Machine-learning estimates, not calculations

Calculations on Fd-3m Si(111) on I4/mmm CaO2(001) with ML-r2SCAN+rVV10 yield a work of separation (WoS) of 4.7 J/m2.

With ML-r2SCAN+rVV10, we obtain for a P6/mmm FeSn(10-10)/Pm-3m LuPd(100) stack a work of separation (WoS) of 2.96 J/m2.